compound & functional & remark & energy of formation per atom [eV per atom] \\
\hline
amorphous Ge$_{20}$Se$_9$Si$_{41}$Te$_{30}$ & ML-r²SCAN+D3 & a learned potential made the glass & 0.00 \\
amorphous Si$_{0.78}$Mg$_{0.22}$O$_x$N$_y$ (N/(N+O) = 0.18) & ML-r²SCAN & a learned potential made the glass & -2.52 \\
amorphous As$_{39}$Se$_{56}$Si$_5$ & ML-r²SCAN+D3 & a learned potential made the glass & -0.07 \\
amorphous Si54Y35Pr11 oxynitride with 34% N & ML-r²SCAN & a learned potential made the glass & -2.65 \\
amorphous Ga$_{33}$Sb$_{12}$Se$_{55}$ & ML-r²SCAN+D3 & a learned potential made the glass & -0.50 \\
amorphous As$_{25}$Ga$_{10}$Te$_{65}$ & ML-r²SCAN+D3 & a learned potential made the glass & 0.02 \\
amorphous Sb$_{21}$Se$_{10}$Te$_{69}$ & ML-r²SCAN+D3 & a learned potential made the glass & 0.03 \\
amorphous Al$_{0.38}$Mg$_{0.38}$Y$_{0.17}$Ti$_{0.07}$O$_x$N$_y$ (N/(N+O) = 0.31) & ML-r²SCAN & a learned potential made the glass & -2.48 \\